Neural-network predictions for possibly hypothetical materials

ML-r2SCAN predicts that amorphous HfMoAl (atomic ratio Hf:Mo:Al = 52:42:6) (remark: a learned potential made the glass) has a density ρ of 12.08 g/cc. ML-r2SCAN+rVV10 predicts that amorphous Si–K–Na–B–O (18.8 at.% Si, 16.1 at.% K, 5.4 at.% Na, 4.5 at.% B and 55.2 at.% O) (remark: a learned potential made the glass) has a density ρ of 2.31 g/cc. ML-r2SCAN+rVV10 predicts that amorphous Si46B30Mg16Nb8 oxide (remark: a learned potential made the glass) has a density ρ of 2.51 g/cc. ML-r2SCAN+rVV10 gives amorphous In–Zn–Ge–O (18.3 at.% In, 18.3 at.% Zn, 5.9 at.% Ge and 57.5 at.% O) (remark: a learned potential made the glass) a density ρ of 6.06 g/cc. ML-r2SCAN+rVV10 predicts that amorphous Hf–Zn–O–N (30.9 at.% Hf, 10.9 at.% Zn, 29.1 at.% O and 29.1 at.% N) (remark: a learned potential made the glass) has a density ρ of 9.26 g/cc. ML-r2SCAN+rVV10 predicts that amorphous MgGaTe (atomic ratio Mg:Ga:Te = 35:14:51) (remark: a learned potential made the glass) has a density ρ of 4.59 g/cc. ML-r2SCAN predicts that amorphous WAlTa (atomic ratio W:Al:Ta = 75:19:6) (remark: a learned potential made the glass) has a density ρ of 15.80 g/cc. ML-r2SCAN predicts that amorphous CoFeNiB (atomic ratio Co:Fe:Ni:B = 40:23:14:23) (remark: a learned potential made the glass) has a density ρ of 7.98 g/cc.